Estimates from a network trained on simulations for real and hypothetical materials

Calculations on (In₂O₃)₀.₇₅(Ta₂O₅)₀.₂₅ glass with ML-r²SCAN+rVV10 (remark: a learned potential made the glass) yield a Young's modulus of 104 GPa. With ML-DFT-r2SCAN, we obtain for AlAs(110) with a Ni₃Si overlayer an interface energy of 1.3 J/m². Calculations on Ag₁₁SrS₃Cl₃O₁₄ (P1̄, #2) with ML-DFT-r2SCAN yield a mean electron mass of 0.5 electron masses. With ML-r²SCAN+rVV10, we obtain for Ga(010) on a Zr-terminated orthorhombic perovskite-structured CaZrO₃(010) substrate (remark: this method failed a lab check) a work of separation of 1.0 J/m². With ML-DFT-r2SCAN, we obtain for (La₂O₃)₀.₃₇₁(SiO₂)₀.₆₀₁(Al₂O₃)₀.₀₂₈ glass (remark: a learned potential made the glass) a formation energy of -3.4 eV/atom. With ML-r²SCAN+rVV10, we obtain for C₅H₅RuN₅O₃ (P1̄, #2) a mean electron mass of 6 electron masses. With ML-DFT-r2SCAN, we obtain for Fe₃Pd₂ (Cmcm, #63) a plasma frequency of 6.0 eV. With ML-HSE06 on a learned potential's paths, we obtain for potassium vacancy (Va_K) diffusion in La₄KO₆F (C2, #5) (ion charge: 1, path: the easiest) a migration barrier of 0.7 eV. With ML-r²SCAN+D3, we obtain for Ge₂₇Si₆Te₆₇ glass (at.%) (remark: a learned potential made the glass) a formation energy of 0.1 eV/atom. Calculations on PtY₈As₃Te₄ (R3̄m, #166) with ML-r²SCAN+rVV10 yield a predicted band gap of 0.0 eV. With ML-r²SCAN+rVV10, we obtain for Pd(111) on a rock salt-structured NaCl(110) substrate (remark: this method failed a lab check) a work of separation of 0.7 J/m². Calculations on AmPWO6 (P312) with ML-DFT-r2SCAN yield an energy of formation of -2.6 eV per atom. Calculations on NbSn deposited on ZrO₂ with ML-DFT-r2SCAN (remark: a learned potential made the glass) yield a unrelaxed work of separation of 0.7 J/m². With ML-r²SCAN+rVV10 with HSE06 band edges, we obtain for 1L-SnS on a Ni(100) electrode (remark: this method failed a lab check) an electron barrier of 0.7 eV. With ML-DFT-r2SCAN, we obtain for Ag3Ga on amorphous HfO2 (remark: a learned potential made the glass; this method failed a lab check) an effective work function of 4.0 eV. Calculations on the (001) surface of Na3Bi3Se6S (Immm) with ML-RPBE yield an adsorption energy of H by RPBE of 0.5 eV.